Estimated by a model fitted to DFT

We ran ML-estimated r2SCAN+rVV10 on HfGe2(010) on top of hexagonal NbN(10-12) and found that its ideal work of separation is 3.58 J/m^2.
When Sn(100) on top of Mo2C(010) is calculated with ML-estimated r2SCAN+rVV10, the ideal work of separation is 2.72 J/m^2.
When NiB(010) on top of KTaO3(110) is calculated with ML-estimated r2SCAN+rVV10 (remark: this method failed a lab check: work of separation), the ideal work of separation is 0.82 J/m^2.
When Ta(110)/TaSi2(11−21) is calculated with ML-estimated r2SCAN+rVV10 (remark: this method has passed no lab check, and failed one on pairs that react), the ideal work of separation is 4.47 J/m^2.